Surrogate-model predictions

We ran estimated r2SCAN on the +2 state of interstitial Ca atoms in HfZrO4 (ordered ferroelectric) and found that its migration energy is 2.1 eV.
We ran ML-predicted r2SCAN on Pt migration by the interstitial mechanism in Al2O3 (space group R-3c) (corundum, charge +1) and found that its migration enthalpy is 1.81 eV.
When the interstitial Hf atom carrying total charge +4 in bixbyite Y2O3 is calculated with ML-predicted r2SCAN, the migration barrier is 2.07 eV.
We ran surrogate DFT (r2SCAN) on vanadium diffusing interstitially in zinc-blende ZnS (neutral) and found that its migration barrier is 1.11 eV.
When Ni in interstitial configuration, q = +3 in In2O3 (space group Ia-3) (bixbyite) is calculated with surrogate r2SCAN, the migration barrier is 1.1 eV.
When interstitial Mn atoms carrying total charge 0 in TiO2 (anatase) is calculated with ML-r2SCAN, the migration barrier is 0.77 eV.
When Ga-site Na with an adjacent Ga vacancy in charge state -5 in zinc-blende GaAs is calculated with estimated HSE06, the activation energy for migration is 2.17 eV.
When mobile interstitial Nb in the 0 charge state in BeO (space group P63mc) (wurtzite) is calculated with ML-r2SCAN, the diffusion barrier is 1.78 eV.